Surrogate-model predictions

Calculations on Ba on Al's site next to Sc on Al's site in wurtzite AlN (space group P63mc) with ML-HSE yield a binding energy (positive if they attract) (Fermi level at the valence band's top) of 0.06 eV.

With ML-predicted HSE, we obtain for Br on O's site next to a vacancy of Al in α-Al2O3 (space group R-3c) a binding energy (positive if they attract) (Br_O(+1) + v_Al(+1) → Br_O–v_Al(+2)) of 3.24 eV.

With ML-estimated HSE, we obtain for the Al-Zn pair (Al<sub>C</sub>–Zn<sub>C</sub>) in 4H-carborundum a binding energy (positive if they attract) (Fermi level at the conduction band's bottom) of -0.88 eV.

Calculations on V<sub>Se</sub>-mediated S<sub>Se</sub> diffusion in zinc(II) selenide (q = +2) with ML-r²SCAN yield a migration barrier of 1.53 eV.

Calculations on the Lu-N pair (Lu<sub>Zr</sub>–N<sub>O</sub>) in hafnium zirconate (space group Pc) (ordered alloy) with estimated HSE (remark: shallow levels aren't counted) yield a transition level above valence band (+2/+1) of 1.86 eV.

With estimated HSE, we obtain for the Cr-Cr pair (Cr<sub>i</sub>–Cr<sub>i</sub>) in alpha-quartz silicon dioxide a binding energy (positive if they attract) (Cr_i(+1) + Cr_i(+1) → Cr_i–Cr_i(+2)) of -0.33 eV.

Calculations on Cu migration by the vacancy mechanism in ZnS (space group F-43m) (zinc-blende, on Zn's site, paired with a vacancy of Zn, charge -2) with surrogate HSE yield a migration barrier of 1.3 eV.

With ML-predicted HSE, we obtain for the Ca-Mo pair (Ca<sub>Sc</sub>–Mo<sub>Sc</sub>) in cubic scandium(III) oxide (space group Ia-3) a binding energy (positive if they attract) (Ca_Sc(-1) + Mo_Sc(+3) → Ca_Sc–Mo_Sc(+2)) of 0.87 eV.

With ML-HSE, we obtain for the Lu-N pair (Lu<sub>In</sub>–N<sub>i</sub>) in indium gallium zinc oxide (space group P2/m) (ordered alloy) a binding energy (positive if they attract) (Fermi level at the conduction band's bottom) of 0.41 eV.

Calculations on N<sub>i</sub> diffusion in zircon-type ZrSiO<sub>4</sub> (space group I4<sub>1</sub>/amd) (q = -1) with estimated r²SCAN yield a migration barrier of 1.26 eV.

With ML-r²SCAN, we obtain for Ni<sub>i</sub> diffusion in diamond-cubic carbon (space group Fd-3m) (q = +2) a migration barrier of 1.05 eV.

With ML-r²SCAN, we obtain for S<sub>i</sub> diffusion in bixbyite yttrium(III) oxide (space group Ia-3) (q = -2) a migration barrier of 1.72 eV.

With ML-estimated r²SCAN, we obtain for V<sub>O</sub>-mediated C<sub>O</sub> diffusion in bixbyite indium sesquioxide (space group Ia-3) (q = -2) a migration barrier of 2.55 eV.

Calculations on the Hf-Li pair (Hf<sub>Ge</sub>–Li<sub>i</sub>) in α-quartz germanium oxide (space group P3<sub>1</sub>21) with ML-predicted HSE (remark: shallow levels aren't counted) yield a transition level above valence band (+1/-1) of 4.81 eV.

With ML-HSE, we obtain for the N-O pair (N<sub>O</sub>–O<sub>i</sub>) in monoclinic zirconium oxide (space group P2<sub>1</sub>/c) a binding energy (positive if they attract) (N_O(+4) + O_i(+2) → N_O–O_i(+6)) of 0.9 eV.

With surrogate HSE, we obtain for the Be-vacancy pair (Be<sub>Ge</sub>–V<sub>Ge</sub>) in germanium a binding energy (positive if they attract) (between neutral defects) of 0.85 eV.

Calculations on K on Ga's site next to W on Ga's site in wurtzite GaN (space group P63mc) with ML-HSE yield a binding energy (positive if they attract) (K_Ga(-1) + W_Ga(+3) → K_Ga–W_Ga(+2)) of 1.85 eV.

With ML-predicted HSE, we obtain for the As-P pair (As<sub>Sn</sub>–P<sub>Sn</sub>) in rutile stannic oxide (remark: shallow levels aren't counted) a transition level above valence band (+2/0) of 2.38 eV.

With ML-estimated HSE, we obtain for the Na-Sb pair (Na<sub>Mg</sub>–Sb<sub>Mg</sub>) in magnesia a binding energy (positive if they attract) (Fermi level at the valence band's top) of 0.94 eV.

With ML-estimated HSE, we obtain for interstitial Cr next to interstitial Ni in diamond cubic Si (space group Fd-3m) a binding energy (positive if they attract) (between neutral defects) of 0.3 eV.

Calculations on the Si-Li pair (Si<sub>O</sub>–Li<sub>i</sub>) in hafnium dioxide (space group Pca2<sub>1</sub>) with ML-predicted HSE yield a binding energy (positive if they attract) (Si_O(+6) + Li_i(+1) → Si_O–Li_i(+7)) of -0.79 eV.

With ML-r²SCAN, we obtain for Ge migration by the interstitial mechanism in WS2 (space group P63/mmc) (bulk 2H, charge +4) a migration barrier of 1.44 eV.

Calculations on Ni<sub>i</sub> diffusion in β-gallia (space group C2/m) (q = 0) with surrogate r²SCAN yield a migration barrier of 0.31 eV.

Calculations on the vacancy-Na pair (V<sub>Se</sub>–Na<sub>i</sub>) in 2H-tungsten(IV) selenide (space group P6<sub>3</sub>/mmc) with estimated HSE (remark: shallow levels aren't counted) yield a transition level above valence band (+1/0) of 0.66 eV.